Neural-network predictions for real and hypothetical materials (not simulated directly):

The (20$\bar{1}$) surface of K$_2$ZrBr$_2$Cl$_4$ (C2/m) was studied in ML-r²SCAN+rVV10, where its E$_{surf}$ equals 0.17 J m-2. The (100) surface of Zn4P6N12Se (I-43m) was studied in ML-r²SCAN, where its E$_{surf}$ equals 2.16 J m-2. The (110) surface of intermetallic MoFe$_4$ (I4/mmm) was studied in ML-r²SCAN, where its E$_{surf}$ equals 2.58 J m-2. the NiMnTi2O6(10-17) surface (R3) was studied in ML-r²SCAN+U, where its E$_{surf}$ equals 1.18 J m-2. The (100) surface of potassium palladium antimonide K$_2$PdSb$_2$ (Cmcm) was studied in ML-r²SCAN, where its E$_{surf}$ equals 0.25 J m-2. Within ML-r²SCAN, the (101) surface of titanium phosphide Ti$_2$P (Pnma) is found to have an E$_{surf}$ of 2.02 J m-2. Within ML-r²SCAN+rVV10, the (100) surface of niobium arsenide Nb$_2$As$_3$ (C2/m) is found to have an E$_{surf}$ of 0.97 J m-2. Within ML-r²SCAN, the (211) surface of CsK$_3$Na$_{12}$Si$_4$O$_{16}$ (I4/m) is found to have an E$_{surf}$ of 0.67 J m-2.